Ru2SiO7 (P2221), (100) surface | ML-r2SCAN meta-GGA | CO adsorption energy (r2SCAN): -1.2 eV
hexagonal Ta3Ti7Al3Sn4N14(11-20) surface (P6_3/mmc, #194) | ML-r2SCAN meta-GGA | energy of oxygen adsorption with the regularized-restored SCAN (r²SCAN) functional: -1.8 eV
orthorhombic Ce3Sb(011) surface (Ibam, #72) | ML-r2SCAN meta-GGA | energy of hydrogen adsorption with the regularized-restored SCAN (r²SCAN) functional: -0.9 eV
Ti7B14TeO2 (P6/mmm), (10-11) surface | ML-RPBE | RPBE adsorption energy of N: -1.0 eV
orthorhombic In8Te23Pt3Au2(510) surface (Cmc2_1, #36) | ML-BEEF-vdW, on RPBE's structures | BEEF-vdW oxygen adsorption energy E_ads: 1.0 eV
Nb3Cr2In (I-42m), (001) surface | an ML model of the study of adsorption in HSE06 (starting from r2SCAN's structures) | ΔE_Cl* (HSE06): -2.4 eV
orthorhombic Rh2Si(210) surface (Pnma, #62) | ML-RPBE | RPBE adsorption energy of O: 0.3 eV
AlGa3Fe8B8 (Cmmm), (010) surface | ML-RPBE | RPBE adsorption energy of N: -0.1 eV
monoclinic Ta2PdS5(001) surface (C2/m, #12) | ML-RPBE | adsorption energy of OH calculated with the RPBE functional: 1.0 eV
orthorhombic FrGaP(013) surface (Immm, #71) | ML-r2SCAN meta-GGA | energy of fluorine adsorption with the regularized-restored SCAN (r²SCAN) functional: -1.8 eV
Cr5Ir2 (R-3m), (0001) surface | ML-RPBE | adsorption energy of COOH calculated with the RPBE functional: -1.1 eV
monoclinic MgRhSi2(100) surface (P2_1/m, #11) | ML-RPBE | RPBE adsorption energy of Cl: -1.6 eV
tetragonal In8Al(112) surface (I4/mmm, #139) | ML-r2SCAN meta-GGA | energy of sulfur adsorption with the regularized-restored SCAN (r²SCAN) functional: -0.9 eV
La2Fe3 (Cmce), (010) surface | an ML model of the study of adsorption in HSE06 (starting from r2SCAN's structures) | ΔE_S* (HSE06): -3.4 eV
hexagonal CaPdPt3B(10-11) surface (P6/mmm, #191) | an ML model of the study of adsorption in HSE06 (starting from r2SCAN's structures) | ΔE_ads(CO) at the HSE06 level: -2.0 eV
cubic HfMnPt6(110) surface (Fm-3m, #225) | ML-RPBE | RPBE adsorption energy of H: -0.5 eV
In2NiO4 (Cmce), (100) surface | an ML model of the study of adsorption in HSE06 (starting from r2SCAN's structures) | ΔE_ads(OH) at the HSE06 level: 1.1 eV
CoNiAl2 (P21/m), (011) surface | an ML model of the study of adsorption in HSE06 (starting from r2SCAN's structures) | ΔE_H* (HSE06): -0.7 eV
monoclinic Ba3Ca7In44Ag2Pd14(001) surface (C2/m, #12) | ML-RPBE | adsorption energy of OH calculated with the RPBE functional: -0.7 eV
tetragonal Tm4FeS2O2(101) surface (I-42m, #121) | ML-RPBE | RPBE adsorption energy of H: -0.8 eV
Ba2Mo5O9 (P4/mmm), (001) surface | an ML model of the study of adsorption in HSE06 (starting from r2SCAN's structures) | ΔE_H* (HSE06): -0.1 eV
Rb4N5 (I4/m), (001) surface | ML-RPBE | adsorption energy of NH2 calculated with the RPBE functional: 0.0 eV
tetragonal Fe11Ga5(001) surface (P4/mmm, #123) | ML-RPBE | RPBE adsorption energy of S: -1.6 eV
orthorhombic Ni3Zn2(010) surface (Cmcm, #63) | ML-r2SCAN meta-GGA | H2O adsorption energy (r2SCAN): -0.4 eV
tetragonal TiPt6Rh(112) surface (P4/mmm, #123) | ML-RPBE | RPBE adsorption energy of H: -0.4 eV
MoCo2Cu (I4/mmm), (112) surface | ML-RPBE | adsorption energy of OH calculated with the RPBE functional: -0.6 eV
orthorhombic Fe2P(210) surface (Pnma, #62) | ML-r2SCAN meta-GGA | H2O adsorption energy (r2SCAN): -0.7 eV
rhombohedral CdInTe2(0001) surface (R-3m, #166) | ML-RPBE | adsorption energy of OH calculated with the RPBE functional: 0.5 eV
hexagonal TiB2(10-11) surface (P6/mmm, #191) | ML-r2SCAN meta-GGA | energy of hydrogen adsorption with the regularized-restored SCAN (r²SCAN) functional: -1.0 eV
rhombohedral In2GaVO6(11-20) surface (R3, #146) | ML-r2SCAN meta-GGA | CH3 adsorption energy (r2SCAN): 0.3 eV
tetragonal Ti3Ga7(115) surface (P-4m2, #115) | an ML model of the study of adsorption in HSE06 (starting from r2SCAN's structures) | ΔE_ads(OH) at the HSE06 level: -1.3 eV
monoclinic Nb3Si2(201) surface (C2/m, #12) | an ML model of the study of adsorption in HSE06+D4 (starting from r2SCAN's structures) | oxygen adsorption energy E_ads at the HSE06-D4 level: -2.0 eV